Estimates for ideal, clean interfaces

formula	theory	remark	work of separation [J/m²]
Pm-3n W (110)/I4₁/a SrWO₄ (101)	ML-predicted r2SCAN+rVV10	this method failed a lab check: work of separation	1.27
Fd-3m HfMo₂ (111)/R-3m NiCl₂ (0001)	ML-predicted r2SCAN+rVV10	this method failed a lab check: work of separation	0.61
P6₃/mcm Y₅Si₃ (0001)/I4/mmm La₂BiO₂ (101)	ML-predicted r2SCAN+rVV10	-	2.13
I4₁/amd Sn (110)/R-3m KLaS₂ (10-11)	ML-predicted r2SCAN+rVV10	this method failed a lab check: work of separation	0.54
Pm-3m LaCd (111)/Pm-3n Cr₃Si (111)	ML-predicted r2SCAN+rVV10	-	2.93
Fm-3m LaMg₃ (100)/R3m Sb₂TeSe₂ (0001)	ML-predicted r2SCAN+rVV10	this method failed a lab check: work of separation	1.72
Fm-3m TaC (100)/Fm-3m GeTe (100)	ML-predicted r2SCAN+rVV10	this method failed a lab check: work of separation	0.85
Pbcn BiVO4(001) on Pnma Ca2GeO4(010)	ML-predicted r2SCAN+rVV10	-	1.36
Fm-3m Ag (111)/P4₂/nmc Nb₄O₅ (100)	ML-predicted r2SCAN+rVV10	-	2.22
Pnma Ca₂Ge (011)/R-3m RbTmO₂ (10-14)	ML-predicted r2SCAN+rVV10	-	1
Sb (0001)/SnO₂ (101) stack	ML-predicted r2SCAN+rVV10	this method failed a lab check: a work of adhesion's change between two substrates	0.64
Na (110)/Mo-terminated Mo₂B (001) stack	ML-predicted r2SCAN+rVV10	this method has passed no lab check, and failed one on pairs that react	1.43
CuAu (101)/corundum-type Al₂O₃ (01−12) stack	ML-predicted r2SCAN+rVV10	this method failed a lab check: a work of adhesion's change between two substrates	0.93
P-6m2 WC (11-20)/P4/mmm NbRu (110)	ML-predicted r2SCAN+rVV10	-	5.14
Fm-3m ScAs (100)/P6₃/mcm Ti₅Si₃ (10-10)	ML-predicted r2SCAN+rVV10	-	2.55
P21/c Ag2SiS3(10-1) on R-3m Sr2NBr(0001)	ML-predicted r2SCAN+rVV10	-	0.33
Pm-3n Nb₃Sn (111)/P-3m1 CaCd₂P₂ (0001)	ML-predicted r2SCAN+rVV10	this method failed a lab check: work of separation	2.6
Zn(0001) on HfN(001) (rock salt structure)	ML-predicted r2SCAN+rVV10	this method has passed no lab check, and failed one on pairs that react	1.9
I4/mmm ZrAl₃ (101)/P2₁/c ZnAs₂ (010)	ML-predicted r2SCAN+rVV10	this method failed a lab check: work of separation	1.92
Im-3m Mo (100)/Immm Ti₃B₄ (001)	ML-predicted r2SCAN+rVV10	-	6.46
Pb(111) on LaInO3(100) (orthorhombic perovskite structure)	ML-predicted r2SCAN+rVV10	this method failed a lab check: a work of adhesion's change between two substrates	0.82
Pnma TiSi (110)/I23 Bi₁₂SiO₂₀ (110)	ML-predicted r2SCAN+rVV10	this method failed a lab check: work of separation	1.84
Pbca ZnAs(100) on I41/a SrWO4(101)	ML-predicted r2SCAN+rVV10	-	0.44
P2₁/m TaSe₃ (001)/Fm-3m YN (100)	ML-predicted r2SCAN+rVV10	this method failed a lab check: work of separation	0.8
P2₁/c SrNb₂O₆ (010)/F-43m InSb (110)	ML-predicted r2SCAN+rVV10	-	0.5
Pm-3n Nb₃Au (110)/F-43m CuI (110)	ML-predicted r2SCAN+rVV10	this method failed a lab check: work of separation	2.13
Pmmn Ag₃Sn (021)/Fm-3m Th (111)	ML-predicted r2SCAN+rVV10	-	2.28
P4/nmm BiOCl (001)/I4/mmm Ba₃In₂O₆ (001)	ML-predicted r2SCAN+rVV10	-	0.3
R-3m KSmS₂ (0001)/I-42d CuAlS₂ (110)	ML-predicted r2SCAN+rVV10	-	0.26
I41/amd Sn(110) on Cmcm TlI(111)	ML-predicted r2SCAN+rVV10	this method failed a lab check: work of separation	0.35
Hf (0001)/TiSi (110) stack	ML-predicted r2SCAN+rVV10	this method has passed no lab check, and failed one on pairs that react	3.22
Pm-3m LaSn₃ (100)/C2/m CoGe (100)	ML-predicted r2SCAN+rVV10	-	2.04